Machine-learning estimates, not calculations

crystal & functional & remark & ideal work of separation [J/m^2] \\
\hline
WC-type ZrTe(112̄0) covered by trigonal TiSe₂(0001) & ML-r2SCAN+rVV10 & - & 0.9 \\
orthorhombic MoO₃(100) covered by orthorhombic Bi₂O₂S(021) & ML-r2SCAN+rVV10 & - & 0.3 \\
Fe(110) deposited on Li₃PO₄(010) & ML-r2SCAN+rVV10 & this method failed a lab check: a work of adhesion's change between two substrates & 0.8 \\
half-Heusler NdPdBi(110) covered by orthorhombic SrGd₂O₄(001) & ML-r2SCAN+rVV10 & - & 1.2 \\
Pnma Ir2Si(001) on I-4 Cu2ZnSnS4(001) & ML-r2SCAN+rVV10 & this method failed a lab check: work of separation & 1.9 \\
Ni(001) deposited on SrMoO₃(110) & ML-r2SCAN+rVV10 & this method has passed no lab check, and failed one on pairs that react & 2.3 \\
trigonal Ta₂C(0001) covered by hexagonal TiB₂(0001) & ML-r2SCAN+rVV10 & - & 7.8 \\
monoclinic Ga₂Se₃(010) covered by cubic Na₂S(111) & ML-r2SCAN+rVV10 & - & 0.5 \\